A fitted model's guesses for real and hypothetical materials (not calculations):

Calculations on ErZn12 on diamond(001) with ML-r2SCAN with HSE06 band edges (remark: this method failed a lab check; 4f levels left out) yield an electron barrier of 4.58 eV.
With ML-r2SCAN with HSE06 band edges, we obtain for ScIr2 on Si(110) (remark: this method failed a lab check) an electron barrier of 0.54 eV.
With ML-r2SCAN with HSE06 band edges, we obtain for TiAl on AlN(0001) (remark: this method failed a lab check) an electron barrier of 2.97 eV.
Calculations on ScCu on Si(001) with ML-r2SCAN with HSE06 band edges (remark: this method failed a lab check) yield an electron barrier of 0.08 eV.
With ML-r2SCAN with HSE06 band edges, we obtain for Ru2P on AlP(110) (remark: this method failed a lab check) an electron barrier of 0.65 eV.
With ML-r2SCAN with HSE06 band edges, we obtain for TiB2 on Ga2AsSb(001) (remark: this method failed a lab check) an electron barrier of 0.11 eV.
With ML-r2SCAN with HSE06 band edges, we obtain for Zr3Si2 on 3C-SiC(001) (remark: this method failed a lab check) an electron barrier of 0.41 eV.
With ML-r2SCAN with HSE06 band edges, we obtain for ScSe on InP(110) (remark: this method failed a lab check) an electron barrier of 0.28 eV.
With ML-r2SCAN with HSE06 band edges, we obtain for PtGe on 4H-SiC(0001) (remark: this method failed a lab check) an electron barrier of 1.77 eV.
Calculations on NbPt2 on AlN(10-10) with ML-r2SCAN with HSE06 band edges (remark: this method failed a lab check) yield an electron barrier of 2.98 eV.
Calculations on Ru on ZnO(000-1) with ML-r2SCAN with HSE06 band edges (remark: this method failed a lab check) yield an electron barrier of 0.09 eV.
Calculations on Au2Bi on Ge(111) with ML-r2SCAN with HSE06 band edges (remark: this method failed a lab check) yield an electron barrier of 0.66 eV.
Calculations on LaSi on Ge(110) with ML-r2SCAN with HSE06 band edges (remark: this method failed a lab check) yield an electron barrier of 0.60 eV.
With ML-r2SCAN with HSE06 band edges, we obtain for Be5Au on ZnO(10-10) (remark: this method failed a lab check) an electron barrier of -0.40 eV.
Calculations on YPd3 on Si(110) with ML-r2SCAN with HSE06 band edges (remark: this method failed a lab check) yield an electron barrier of 0.58 eV.
With ML-r2SCAN with HSE06 band edges, we obtain for Nb3Ir on GaN(0001) (remark: this method failed a lab check) an electron barrier of 0.65 eV.
With ML-r2SCAN with HSE06 band edges, we obtain for NbGa3 on Ge(110) (remark: this method failed a lab check) an electron barrier of 0.55 eV.
Calculations on MoB on Si(111), with interfacial Pt with ML-r2SCAN with HSE06 band edges (remark: this method failed a lab check) yield an electron barrier of 0.68 eV.
Calculations on ScPd on O-terminated diamond(001) with ML-r2SCAN with HSE06 band edges (remark: this method failed a lab check) yield an electron barrier of 3.68 eV.
Calculations on YSn3 on AlP(001) with ML-r2SCAN with HSE06 band edges (remark: this method failed a lab check) yield an electron barrier of 0.40 eV.
With ML-r2SCAN with HSE06 band edges, we obtain for Sr on F-terminated diamond(001) (remark: this method failed a lab check) an electron barrier of 0.27 eV.
With ML-r2SCAN with HSE06 band edges, we obtain for CaSi on AlAs(001) (remark: this method failed a lab check) an electron barrier of 0.60 eV.
With ML-r2SCAN with HSE06 band edges, we obtain for PtSi on c-BN(110) (remark: this method failed a lab check) an electron barrier of 2.72 eV.
Calculations on ZrNi3 on ZnSe(001) with ML-r2SCAN with HSE06 band edges (remark: this method failed a lab check) yield an electron barrier of 0.95 eV.